Values estimated by a neural network (not first-principles results):

According to ML-r2SCAN, Au₂YCe₃ (Pmc2₁) has an Im ε_inter at ħω = 5 eV of 6.3.

At the ML-r2SCAN+rVV10 level, CuGeAsTe (I2₁2₁2₁) shows an Im ε_inter at ħω = 5 eV of 11.

According to ML-r2SCAN, Mg3Rh4Ga4 (Amm2) has an Im ε_inter at ħω = 5 eV of 8.0.

According to ML-r2SCAN, GaRuCoNb (F4̄3m) has an Im ε_inter at ħω = 5 eV of 12.

According to ML-r2SCAN, ordered TaGa₁.₅Al₀.₅ (I4/mmm) has an Im ε_inter at ħω = 5 eV of 16.

At the ML-r2SCAN level, AuAg₃La (Cmcm) shows an Im ε_inter at ħω = 5 eV of 6.1.

At the ML-r2SCAN level, ScCu₂Te₃ (C2/m) shows an Im ε_inter at ħω = 5 eV of 7.7.

At the ML-r2SCAN level, Cu₃ZnAl₄Ti₂₄ (P6̄m2) shows an Im ε_inter at ħω = 5 eV of 6.8.

According to ML-r2SCAN, RhSn₃Ni₄Sc₂ (Immm) has an Im ε_inter at ħω = 5 eV of 8.4.

At the ML-r2SCAN level, AgRhBa₂ (P2₁/m) shows an Im ε_inter at ħω = 5 eV of 3.2.

According to ML-r2SCAN, Y3Al (Pm-3m) has an Im ε_inter at ħω = 5 eV of 5.8.

According to ML-r2SCAN, Ga₃Y₈Se₄S (R3̄m) has an Im ε_inter at ħω = 5 eV of 6.9.

According to ML-r2SCAN, GaPIr7Pt (Cm) has an Im ε_inter at ħω = 5 eV of 9.

According to ML-r2SCAN, Ga₃ZnSc₂MgHf₁₀C₇ (P4/mmm) has an Im ε_inter at ħω = 5 eV of 8.5.

At the ML-r2SCAN level, Sn₄Co₅Mo (P4/mmm) shows an Im ε_inter at ħω = 5 eV of 12.

At the ML-r2SCAN level, Ag₂AlTiLa₄Ca₄ (P4/mmm) shows an Im ε_inter at ħω = 5 eV of 3.8.